Machine-learning estimates, not calculations

Calculations on W_Al–Cr_i in Al1 N1 with ML-predicted HSE06 (remark: shallow levels aren't counted) yield a (−/2−) defect level above the top of the valence band of 5.44 eV.

With surrogate HSE06, we obtain for O_N–Be_i in Ga1 N1 (remark: shallow levels aren't counted) a (3+/+) defect level above the top of the valence band of 2.56 eV.

Calculations on In_B–W_B in hexagonal BN with ML-estimated HSE06 (remark: shallow levels aren't counted) yield a (0/−) defect level above the top of the valence band of 4.35 eV.

Calculations on Fe_Hf–Sr_Zr in ordered Hf0.5Zr0.5O2 in Pc, #7 (ordered arrangement of the alloy atoms) with ML-HSE06 (remark: shallow levels aren't counted) yield a (0/−) defect level above the top of the valence band of 1.1 eV.